Values estimated by a neural network for materials that may not exist (not calculations)

We ran ML-DFT-HSE06 on NaNdTi2O6 in #15 (remark: 4f levels left out) and found that its estimated electronic band gap is 5.67 eV.
We ran ML-r2SCAN+rVV10 on Sr9Tl3Hg3Au in #160 and found that its estimated electronic band gap is 0.00 eV.
We ran ML-DFT-HSE06 on the CuSiO3(110) surface in #15 (from the bulk band edges) and found that its ionization potential is 8.45 eV.
When amorphous Si40Al27Ta17Y16 oxide is calculated with ML-DFT-r2SCAN (remark: a learned potential made the glass), the formation energy E_f is -3.11 eV/atom.